ML-r2SCAN gives Nb5 Rh1 W4 in P4/mmm, No. 123 an elastic constant (C13) of 171 GPa.
ML-r2SCAN predicts that NiPd3Si7 in R-3c has a lowest plasmon of 19.3 eV.
ML-r2SCAN predicts that LaHf7Mo8N16 in P-1 has a Young's modulus of 388 GPa.
ML-r2SCAN predicts that Al1 Fe1 Hf1 in Cmcm, No. 63 has a resistivity times mean free path along worst axis of 24.9 ×10⁻¹⁶ Ω m².
ML-r2SCAN+rVV10 gives amorphous B60H38Ta2 at 2.474 g/cm³ (remark: a learned potential made the glass) a mean bond length of 1.756 Å.
ML-r2SCAN gives As1 Pd1 Pt3 in Cmcm, No. 63 an interband ε2 (2 eV) of 20.0.
ML-r2SCAN+rVV10 predicts that Hf1 Ni8 Y3 in R3m, No. 160 has a largest atomic moment of 0.157 μB.
ML-r2SCAN gives Mg10 Sc5 Ta3 Zn2 in C2/m, No. 12 a cohesive energy of 3.25 eV/atom.